Predictions of a model fitted to DFT for real and hypothetical materials (not simulated directly).

AuCa8Hg8Na7Sb8 [P-1] by ML-r2SCAN+rVV10 and r2SCAN → highest polar longitudinal optical phonon frequency 212 cm⁻¹
AlTe [P-6m2] by ML-r2SCAN and r2SCAN+rVV10 → highest polar longitudinal optical phonon frequency 368 cm⁻¹
BaO11Ti5 [P2_1/c] by ML-DFT-r2SCAN → highest polar longitudinal optical phonon frequency 880 cm⁻¹
HLiO3S [P2_12_12_1] by ML-DFT-r2SCAN → highest polar longitudinal optical phonon frequency 3123 cm⁻¹
Ca3CdO9PbY2 [Pna2_1] by ML-DFT-r2SCAN → highest polar longitudinal optical phonon frequency 630 cm⁻¹
ordered ZnSn0.5Si0.5As2 [I-4] by ML-r2SCAN and r2SCAN+rVV10 → highest polar longitudinal optical phonon frequency 396 cm⁻¹
BaO5PdSm2 [P4/mbm] by ML-DFT-r2SCAN → highest polar longitudinal optical phonon frequency 694 cm⁻¹
AgFeO8Sb2 [C2/m] by ML-r2SCAN+U and HSE06 → highest polar longitudinal optical phonon frequency 759 cm⁻¹
AgAs6P2Tm [P-31c] by ML-r2SCAN+rVV10 and r2SCAN → highest polar longitudinal optical phonon frequency 411 cm⁻¹
Dy2LiO6Os [P2_1/c] by ML-r2SCAN and HSE06 → highest polar longitudinal optical phonon frequency 716 cm⁻¹
Ag2Al3Ge2LiSiTe12 [Cmc2_1] by ML-r2SCAN and r2SCAN+rVV10 → highest polar longitudinal optical phonon frequency 386 cm⁻¹
AcIS [P6_522] by ML-r2SCAN+rVV10 and r2SCAN → highest polar longitudinal optical phonon frequency 291 cm⁻¹
Al3O6Pd [R-3] by ML-r2SCAN+U → highest polar longitudinal optical phonon frequency 793 cm⁻¹
gamma-Ag3IS by ML-DFT-r2SCAN → highest polar longitudinal optical phonon frequency 275 cm⁻¹
Rb2TiSi6O15 [P-1] by ML-DFT-r2SCAN → highest polar longitudinal optical phonon frequency 1236 cm⁻¹
CsNaNbNdO5 [P4/nmm] by ML-DFT-r2SCAN → highest polar longitudinal optical phonon frequency 818 cm⁻¹
Se6Sr3W [R-3] by ML-DFT-r2SCAN → highest polar longitudinal optical phonon frequency 235 cm⁻¹
B2CrInO6 [P-1] by ML-r2SCAN+U and HSE06 → highest polar longitudinal optical phonon frequency 1421 cm⁻¹
ordered BaZn1.5Mg0.5Se3 [C2/m] by ML-r2SCAN+rVV10 and r2SCAN → highest polar longitudinal optical phonon frequency 289 cm⁻¹
S12SiSn2Tb4 [P-1] by ML-DFT-r2SCAN → highest polar longitudinal optical phonon frequency 557 cm⁻¹
NiTiF6 [R-3] by ML-r2SCAN+U and HSE06 → highest polar longitudinal optical phonon frequency 728 cm⁻¹
Ca2MnP2 [Ibam] by ML-r2SCAN+rVV10 and PBEsol+U → highest polar longitudinal optical phonon frequency 344 cm⁻¹
B11K5Li6O22 [C2] by ML-DFT-r2SCAN → highest polar longitudinal optical phonon frequency 1487 cm⁻¹
SrScAgSe2S [Cmcm] by ML-DFT-r2SCAN → highest polar longitudinal optical phonon frequency 297 cm⁻¹
F3OTa [P2_1/c] by ML-r2SCAN and r2SCAN+rVV10 → highest polar longitudinal optical phonon frequency 942 cm⁻¹
Br12CdCs3FrSb2 [C2/m] by ML-r2SCAN and r2SCAN+rVV10 → highest polar longitudinal optical phonon frequency 209 cm⁻¹
MnS3SeW [C2] by ML-r2SCAN and r2SCAN+rVV10 → highest polar longitudinal optical phonon frequency 438 cm⁻¹
Ba2GaScSe5 [Cmc2_1] by ML-r2SCAN+rVV10 and r2SCAN → highest polar longitudinal optical phonon frequency 302 cm⁻¹
H2KO6P2Y [P6_3mc] by ML-r2SCAN+U and HSE06 → highest polar longitudinal optical phonon frequency 2441 cm⁻¹
O5P2Te [Aem2] by ML-r2SCAN and r2SCAN+rVV10 → highest polar longitudinal optical phonon frequency 1255 cm⁻¹
CaLiO4V [Cmcm] by ML-DFT-r2SCAN → highest polar longitudinal optical phonon frequency 969 cm⁻¹
CuS7SnTm3 [P6_3] by ML-DFT-r2SCAN → highest polar longitudinal optical phonon frequency 392 cm⁻¹